Predictions of a model fitted to DFT for known or invented materials (not simulated directly):

Compound; Functional; Energy per unit interface area [J/m^2]
LaPd5 on ZnS(001); ML-r2SCAN; -0.25
Ni3Sb on AlGaN2(000-1); ML-r2SCAN; 1.89
MoNi4 on Si(001), with segregated As; ML-r2SCAN; -0.40
ZnTe(001)/Hf5Ge3 interface; ML-r2SCAN; 0.59
CdTe(110)/Ni interface; ML-r2SCAN; 1.29
ZnO(000-1)/RhPb interface; ML-r2SCAN; 1.05
Zr2Ga on ZnO(000-1); ML-r2SCAN; -5.16
InGaP2(110)/GdB6 interface; ML-r2SCAN; 0.79